{"formula": "InSe (0001) [P-6m2]/TiO2 (101) [I41/amd] interface", "xc": "ML-r2SCAN+rVV10 with HSE06 band edges", "valence band offset (InSe relative to TiO2) [eV]": 2.78}
{"formula": "monoclinic Rb3Nd2AgW4N2O22", "sg": "P21/m", "xc": "ML-r²SCAN", "mean κ_lat at 300 K with no phonon–isotope scattering (r2SCAN phonon BTE) [W/(m·K)]": 0.65}
{"formula": "AlP/In0.375Al0.3125Ga0.3125P heterostructure (substrate: AlP(001))", "xc": "ML-HSE06+SOC", "remark": "this method failed a lab check", "valence band offset (AlP relative to In0.375Al0.3125Ga0.3125P) [eV]": -0.55}
{"formula": "monoclinic H7CN11O8", "sg": "P21/c", "case": "H–N antisite pair, charge: 0", "xc": "ML-r²SCAN", "close anti-site pair energy [eV]": 0.51}